Estimated by a model fitted to DFT

compound & space group & system & functional & remark & result \\
\hline
polar orthorhombic HfO2 & - & Lu on Hf's site next to Sn on Hf's site & ML-predicted HSE06 & shallow levels aren't counted & -1/-3 level relative to the VBM 4.79 eV \\
4H-SiC & P63mc & Cu at a site normally held by C as a nearest neighbour of substitutional N on the C site & surrogate HSE06 & shallow levels aren't counted & thermodynamic charge transition level (0/-1) from the valence band 1.69 eV \\
wurtzite AlN & - & As on N's site next to Ni on Al's site & estimated HSE06 & shallow levels aren't counted & position of the +1/0 level above the VBM 1.81 eV \\
β-Ga2O3 & C2/m & first-neighbour pair formed by substitutional C on the Ga site and N at a site normally held by O & ML-HSE06 & shallow levels aren't counted & transition level for +2/+1 relative to the VBM 1.79 eV \\
2H-MoS2 & - & nearest-neighbour configuration of Zn at a site normally held by Mo and the N-on-S substitution & estimated HSE06 & shallow levels aren't counted & thermodynamic charge transition level (-2/-3) from the valence band 1.18 eV \\
Hf0.5Zr0.5O2 in hafnia's polar orthorhombic form, with Hf and Zr in alternate (001) planes & - & nearest-neighbor pair of Re substituting for Zr and K substituting for Zr & ML-HSE06 & shallow levels aren't counted & thermodynamic +3/+2 level above the valence band 0.61 eV \\
rutile GeO2 & P42/mnm & complex of substitutional W on the Ge site and the As-on-Ge substitution at nearest-neighbour separation & ML-estimated HSE06 & shallow levels aren't counted & location of ε(+1/0) above the valence band edge 3.45 eV \\
α-Al2O3 & - & complex of substitutional Cd on the Al sublattice and an O atom at an interstitial site & estimated HSE06 & shallow levels aren't counted & transition level above valence band (0/-1) 1.89 eV \\
bulk 2H-WSe2 & - & nearest-neighbor pair of Si replacing a W atom and Ga substituting for Se & ML-HSE06 & shallow levels aren't counted & ε(-1/-2) − E_V 1.35 eV \\
monoclinic ZrO2 & - & F on O's site next to interstitial Ni & ML-predicted HSE06 & shallow levels aren't counted & +2/+1 charge-state transition energy above the VBM 2.9 eV \\
InGaZnO4 & P2/m & Mg on Zn's site next to Si on O's site, an ordered alloy & ML-HSE06 & shallow levels aren't counted & energy of the 0/-1 transition above the valence band top 2.5 eV \\
β-Si3N4 & P63/m & Cd_Si substitutional defect and Ga at a site normally held by N side by side & ML-predicted HSE06 & shallow levels aren't counted & ε(+2/0) referenced to the valence band edge 1.37 eV \\
hexagonal La2O3 & P-3m1 & complex of a Cd atom occupying a La site and an In atom occupying a La site & ML-estimated HSE06 & shallow levels aren't counted & transition level above valence band (0/-1) 0.83 eV \\
cubic Y2O3 & Ia-3 & Mg_Y substitutional defect paired with a single Na interstitial at nearest-neighbour distance & surrogate HSE06 & shallow levels aren't counted & position of the +1/0 level above the VBM 0.66 eV \\
2H-WS2 & P63/mmc & N on S's site next to Ti on W's site & surrogate HSE06 & shallow levels aren't counted & transition level for -2/-3 relative to the VBM 1.41 eV \\
diamond cubic Si & Fd-3m & Te_Si-Cr_i complex & estimated HSE06 & shallow levels aren't counted & ε(+2/+1) referenced to the valence band edge 0.47 eV \\
rhombohedral LaAlO3 & - & C on La's site next to interstitial La & ML-estimated HSE06 & shallow levels aren't counted & transition level above valence band (0/-1) 4.02 eV \\
C & Fd-3m & interstitial C next to interstitial vanadium (V, which isn't a vacancy) & estimated hybrid DFT (HSE06) & shallow levels aren't counted & (2+/+) CTL above the VBM 0.55 eV \\
alpha-quartz SiO2 & - & V_O-Si_i pair & ML-predicted HSE06 & shallow levels aren't counted & location of ε(+4/+2) above the valence band edge 0.72 eV \\
zircon (ZrSiO4) & - & Cu at a site normally held by Si as a nearest neighbour of substitutional Lu on the Zr site & ML-predicted HSE06 & shallow levels aren't counted & thermodynamic +1/0 level above the valence band 0.18 eV \\
3C-GaP & - & nearest-neighbour pair of one Ti atom in place of a host Ga atom and one Se atom in place of a host P atom & ML-predicted HSE06 & shallow levels aren't counted & +2/+1 ionization level above the VBM 0.39 eV \\
cubic GaAs & - & chlorine atom occupying an arsenic site paired with a Se_As substitution & estimated HSE06 & shallow levels aren't counted & location of ε(+3/+1) above the valence band edge 0.61 eV \\
ceria (CeO2) & Fm-3m & single Re atom replacing Ce in the first coordination shell of a single O interstitial & ML-predicted HSE06 & shallow levels aren't counted & ε(+1/0) above the valence band maximum 2.72 eV \\
rutile SnO2 & - & nearest-neighbour pair of the Mg_Sn substitutional defect and a vacant O site & ML-predicted HSE06 & shallow levels aren't counted & thermodynamic charge transition level (+1/0) from the valence band 0.57 eV \\